Output of a DFT surrogate for possibly hypothetical materials (not first-principles results).

NaPaSe3 (Pnma)
functional: ML-r2SCAN+U
predicted E_g: 1.20 eV

Ca2PbN2 (I4/mmm), evaluated at temperature T = 300 K
functional: ML-r²SCAN
κ_lat without phonon-isotope scattering: 5.9 W/m·K

TiN/InGaAs2(001) stack
functional: ML-r²SCAN
interfacial energy γ: 1.65 J/m2

Ti7SiC8 (Fm-3m)
functional: ML-GGA-PBEsol
bulk modulus B: 266 GPa

MnSr7O8 (P3m1)
functional: ML-r²SCAN
predicted E_g: 2.18 eV

Nb4V6Zn2Co3O25 (P1)
functional: ML-HSE
predicted E_g: 2.21 eV

Ti5Bi (C2/m)
functional: ML-r²SCAN
shear modulus: 48.8 GPa

TiFeSb (P42/mmc), (114) surface
functional: ML-r²SCAN
γ_surf: 1.40 J/m2

La5FeAu2(201) (Pbam)
functional: ML-r²SCAN
γ_surf: 0.75 J/m2

La4UVB12 (P-1)
functional: ML-r²SCAN
intrinsic resistivity at 300 K: 86 μΩ-cm

C14H9BrN4O (P-1), Mg substitutional on C (MgC), in the growth environment that most promotes this defect
functional: ML-r2SCAN with HSE06 band edges
remark: further charges may be stable
formation energy with the Fermi level at midgap: 3.13 eV

YBi2ScO6 (R3)
functional: ML-r²SCAN
static dielectric constant: 32.0